Values estimated by a neural network for known or invented materials.

| Crystal | Symmetry | System | Functional | Remark | Result |
|---|---|---|---|---|---|
| amorphous Hf64Nb16Ti15Ta5 oxide | - | - | ML-r²SCAN+rVV10 | a learned potential made the glass | Young's modulus 132 GPa |
| Ac2MnNiO6 | R-3, No. 148 | - | ML-r²SCANh | without LO-TO splitting | highest zone-center phonon frequency 662 cm-1 |
| In | I4/mmm | dilute Ag solute | ML-r2SCAN meta-GGA | - | heat of solution from its element 0.3 eV |
| Pm-3m YB6(110) on Cc Ga2Se3(010) | - | - | ML-r²SCAN+rVV10 with HSE06 band edges | this method failed a lab check | electron barrier 0.8 eV |